{"formula": "SrSe", "sg": "Pnma", "case": "(101) surface, from the bulk band edges", "xc": "ML-HSE06", "electron affinity [eV]": 1.99}
{"formula": "MnSiO3", "sg": "R-3", "case": "(10-11) face, from the bulk band edges", "xc": "ML-r2SCAN+U", "electron affinity [eV]": 1.97}
{"formula": "Sr2Ge3O8", "sg": "C2/m", "case": "(3 1 -1) face, from the bulk band edges", "xc": "ML-HSE06", "electron affinity [eV]": 2.69}
{"formula": "Nb2TeO6", "sg": "Cmce", "case": "(1 1 0) face, from the bulk band edges", "xc": "ML-HSE06", "electron affinity [eV]": 4.61}
{"formula": "ZnCdInAgS4", "sg": "I-42m", "case": "(1 0 1) face, from the bulk band edges", "xc": "ML-HSE06", "electron affinity [eV]": 4.59}
{"formula": "cadmium oxide CdO", "sg": "P63mc", "case": "(11-20) face, from the bulk band edges", "xc": "ML-HSE06", "electron affinity [eV]": 5.37}
{"formula": "gallium lutetium fluoride GaLuF6", "sg": "R-3", "case": "(0001) face, from the bulk band edges", "xc": "ML-HSE06", "electron affinity [eV]": 3.58}
{"formula": "NaMg2InSe4", "sg": "I-42m", "case": "(110) surface, from the bulk band edges", "xc": "ML-HSE06", "electron affinity [eV]": 3.56}
{"formula": "copper manganese tin telluride Cu2MnSnTe4", "sg": "I-42m", "case": "(1 1 0) face, from the bulk band edges", "xc": "ML-r2SCAN", "electron affinity [eV]": 4.87}
{"formula": "ordered K0.5Li0.5YO2", "sg": "Cmcm", "case": "(1 0 0) face, from the bulk band edges", "xc": "ML-HSE06", "electron affinity [eV]": -0.45}
{"formula": "actinium molybdenum nitride Ac3MoN5", "sg": "I4/mcm", "case": "(1 0 1) face, from the bulk band edges", "xc": "ML-r2SCAN", "electron affinity [eV]": 2.38}
{"formula": "cadmium beryllium telluride CdBeTe2", "sg": "I-42d", "case": "(1 1 0) face, from the bulk band edges", "xc": "ML-HSE06", "electron affinity [eV]": 2.99}
{"formula": "Bi2Si2O7", "sg": "Pnma", "case": "(210) surface, from the bulk band edges", "xc": "ML-HSE06", "electron affinity [eV]": 3.12}
{"formula": "yttrium lanthanum chromium sulfide Y2LaCrS6", "sg": "P21/c", "case": "(1 1 1) face, from the bulk band edges", "xc": "ML-r2SCAN", "electron affinity [eV]": 4.64}
{"formula": "praseodymium iron aluminum oxide Pr2FeAlO6", "sg": "R-3", "case": "(11-20) face, from the bulk band edges", "xc": "ML-HSE06", "remark": "4f levels left out", "electron affinity [eV]": 3.26}
{"formula": "K3LiAs2O7", "sg": "C2221", "case": "(1 3 1) face, from the bulk band edges", "xc": "ML-HSE06", "electron affinity [eV]": 0.99}
{"formula": "ZnP2", "sg": "Pna21", "case": "(110) surface, from the bulk band edges", "xc": "ML-HSE06", "electron affinity [eV]": 3.25}
{"formula": "copper magnesium chromium sulfide Cu2MgCr4S8", "sg": "R-3m", "case": "(0001) face, from the bulk band edges", "xc": "ML-r2SCAN", "electron affinity [eV]": 4.00}
{"formula": "inverse perovskite Ba3SiO", "case": "(0 1 0) face, from the bulk band edges", "xc": "ML-r2SCAN+rVV10", "electron affinity [eV]": 1.54}
{"formula": "yttrium arsenide YAs7", "sg": "P21/c", "case": "(0 0 1) face, from the bulk band edges", "xc": "ML-r2SCAN", "electron affinity [eV]": 4.52}
{"formula": "magnesium zinc oxide Mg2Zn3O8", "sg": "P-1", "case": "(0 1 0) face, from the bulk band edges", "xc": "ML-r2SCAN+U", "electron affinity [eV]": 3.17}
{"formula": "CaMg(SbO4)F", "sg": "C2/c", "case": "(1 1 -1) face, from the bulk band edges", "xc": "ML-r2SCAN", "electron affinity [eV]": 3.04}
{"formula": "AsSe", "sg": "P21/c", "case": "(1 0 -1) face, from the bulk band edges", "xc": "ML-HSE06", "electron affinity [eV]": 3.70}
{"formula": "AgGd(SO4)2", "sg": "P-1", "case": "(0 1 1) face, from the bulk band edges", "xc": "ML-r2SCAN", "electron affinity [eV]": 3.65}
{"formula": "Na2Ag2TiS4", "sg": "I-42m", "case": "(001) surface, from the bulk band edges", "xc": "ML-r2SCAN", "electron affinity [eV]": 2.70}
{"formula": "Ge3P3IrS9O6", "sg": "P-1", "case": "(001) surface, from the bulk band edges", "xc": "ML-r2SCAN", "electron affinity [eV]": 4.21}
{"formula": "K2NaAlF6", "sg": "R-3m", "case": "(0001) surface, from the bulk band edges", "xc": "ML-r2SCAN", "electron affinity [eV]": -1.22}
{"formula": "magnesium tantalum oxide MgTa4O11", "sg": "P6322", "case": "(10-10) face, from the bulk band edges", "xc": "ML-r2SCAN", "electron affinity [eV]": 3.96}
{"formula": "iron manganese oxide FeMn2O5", "sg": "Cmcm", "case": "(1 1 2) face, from the bulk band edges", "xc": "ML-r2SCAN+U", "electron affinity [eV]": 4.82}
{"formula": "K2SeO4", "sg": "Fddd", "case": "(0 1 0) face, from the bulk band edges", "xc": "ML-r2SCAN", "electron affinity [eV]": 2.70}
{"formula": "indium tin oxide InSnO3", "sg": "P-31m", "case": "(10-11) face, from the bulk band edges", "xc": "ML-r2SCAN", "electron affinity [eV]": 4.65}
{"formula": "BaSr2GaO4F", "sg": "I4/mcm", "case": "(1 1 2) face, from the bulk band edges", "xc": "ML-HSE06", "electron affinity [eV]": -1.01}